Values estimated by a neural network for known or invented materials

## SnMgAg2O2S2 [C2], substitutional germanium on the tin site (Ge_Sn)
ML-r²SCAN+rVV10, against HSE06's band edges results
deepest defect energy level (above the VBM or below the CBM, whichever is closer): 0.30 eV

## C6H6S5 [P2_1/c], substitutional antimony on the sulfur site (Sb_S)
ML-r²SCAN, against HSE06's band edges results
deepest defect energy level (above the VBM or below the CBM, whichever is closer): 1.1 eV

## YWN3 [C2/c], Mn on Y's site
ML-r²SCAN, against HSE06's band edges results
deepest defect energy level (above the VBM or below the CBM, whichever is closer): 1.5 eV

## Cd3MgTe4 [P-43m], substitutional silver on the magnesium site (Ag_Mg)
ML-r²SCAN+rVV10, against HSE06's band edges results
deepest defect energy level (above the VBM or below the CBM, whichever is closer): 0.45 eV

## Zn2MgS3 [Imm2], substitutional phosphorus on the sulfur site (P_S)
ML-r²SCAN+rVV10, against HSE06's band edges results
deepest defect energy level (above the VBM or below the CBM, whichever is closer): 1.4 eV

## indium phosphide (InP) [P6_3mc], hydrogen in an interstitial position (H_i)
ML-r²SCAN+rVV10, against HSE06's band edges results
deepest defect energy level (above the VBM or below the CBM, whichever is closer): 0.36 eV

## V3LaO9 [P2_1/m], substitutional titanium on the vanadium site (Ti_V)
ML-r²SCAN, against HSE06's band edges results
deepest defect energy level (above the VBM or below the CBM, whichever is closer): 1.5 eV

## AlCa3Na3P4 [P6_3mc], substitutional boron on the phosphorus site (B_P)
ML-r²SCAN, against HSE06's band edges results
deepest defect energy level (above the VBM or below the CBM, whichever is closer): 0.7 eV

## Sc3AlO6 [P-1], aluminum-on-scandium antisite defect (Al_Sc)
ML-r²SCAN, against HSE06's band edges results
deepest defect energy level (above the VBM or below the CBM, whichever is closer): 0.9 eV

## hafnium titanate (HfTiO4) [P2_12_12], scandium in an interstitial position (Sc_i)
ML-r²SCAN, against HSE06's band edges results
deepest defect energy level (above the VBM or below the CBM, whichever is closer): 0.9 eV

## Zn4SeS3 [R3m], nitrogen in an interstitial position (N_i)
ML-r²SCAN, against HSE06's band edges results
deepest defect energy level (above the VBM or below the CBM, whichever is closer): 1.0 eV

## Mg2Nb2Zn2O9 [P-3c1], interstitial H
ML-r²SCAN, against HSE06's band edges results
deepest defect energy level (above the VBM or below the CBM, whichever is closer): 0.8 eV

## Mn3CdSe4 [P-43m], chlorine in an interstitial position (Cl_i)
ML-r²SCAN, against HSE06's band edges results
deepest defect energy level (above the VBM or below the CBM, whichever is closer): 1.0 eV

## WTeSe [P63mc], interstitial C
ML-r²SCAN+rVV10, against HSE06's band edges results
deepest defect energy level (above the VBM or below the CBM, whichever is closer): 0.40 eV

## tellurium dioxide (TeO2) [P2_12_12_1], sodium in an interstitial position (Na_i)
ML-r²SCAN, against HSE06's band edges results
deepest defect energy level (above the VBM or below the CBM, whichever is closer): 1.0 eV

## AlCdAsSe [R3m], substitutional rhodium on the cadmium site (Rh_Cd)
ML-r²SCAN+rVV10, against HSE06's band edges results
deepest defect energy level (above the VBM or below the CBM, whichever is closer): 0.8 eV

## BN [P63/mmc], Mg on B's site
ML-r²SCAN+rVV10, against HSE06's band edges results
deepest defect energy level (above the VBM or below the CBM, whichever is closer): 2.0 eV

## NaVTeO5 [P21/c], interstitial H
ML-r²SCAN, against HSE06's band edges results
deepest defect energy level (above the VBM or below the CBM, whichever is closer): 1.5 eV

## Ga3InN4 [Cm], substitutional platinum on the indium site (Pt_In)
ML-r²SCAN, against HSE06's band edges results
deepest defect energy level (above the VBM or below the CBM, whichever is closer): 0.8 eV

## Ag2GeS3 [Cmc2_1], substitutional iron on the germanium site (Fe_Ge)
ML-r²SCAN, against HSE06's band edges results
deepest defect energy level (above the VBM or below the CBM, whichever is closer): 0.6 eV

## Cu6ZrCe2S8O4 [P2_1/m], substitutional vanadium on the zirconium site
ML-r²SCAN, against HSE06's band edges results
deepest defect energy level (above the VBM or below the CBM, whichever is closer): 0.43 eV

## W3Cu6Tl2Sc2O16 [P3], magnesium in an interstitial position (Mg_i)
ML-r²SCAN, against HSE06's band edges results
deepest defect energy level (above the VBM or below the CBM, whichever is closer): 0.8 eV

## chalcopyrite magnesium germanium arsenide, substitutional osmium on the germanium site (Os_Ge)
ML-r²SCAN, against HSE06's band edges results
deepest defect energy level (above the VBM or below the CBM, whichever is closer): 0.6 eV

## strontium orthogermanate (Sr2GeO4) [Pna2_1], aluminum in an interstitial position (Al_i)
ML-r²SCAN, against HSE06's band edges results
deepest defect energy level (above the VBM or below the CBM, whichever is closer): 2.1 eV

## sulphur trioxide (SO3) [P2_1/c], substitutional gadolinium on the sulfur site (Gd_S)
ML-r²SCAN, against HSE06's band edges results
deepest defect energy level (above the VBM or below the CBM, whichever is closer): 2.9 eV

## zinc sulphide (ZnS) [F-43m], substitutional bismuth on the sulfur site (Bi_S)
ML-r²SCAN+rVV10, against HSE06's band edges results
deepest defect energy level (above the VBM or below the CBM, whichever is closer): 1.6 eV

## aluminum tantalate (AlTaO4) [C2/m], copper in an interstitial position (Cu_i)
ML-r²SCAN, against HSE06's band edges results
deepest defect energy level (above the VBM or below the CBM, whichever is closer): 2.1 eV

## BiS2 [C2/m], Pb on Bi's site
ML-r²SCAN+rVV10, against HSE06's band edges results
deepest defect energy level (above the VBM or below the CBM, whichever is closer): 0.28 eV

## BiSiBO5 [P3_1], substitutional niobium on the bismuth site (Nb_Bi)
ML-r²SCAN, against HSE06's band edges results
deepest defect energy level (above the VBM or below the CBM, whichever is closer): 2.3 eV

## Ba2Ta2O7 [Cmcm], interstitial H
ML-r²SCAN, against HSE06's band edges results
deepest defect energy level (above the VBM or below the CBM, whichever is closer): 0.43 eV

## AgCu3I4 [I-42m], interstitial H
ML-r²SCAN, against HSE06's band edges results
deepest defect energy level (above the VBM or below the CBM, whichever is closer): 1.0 eV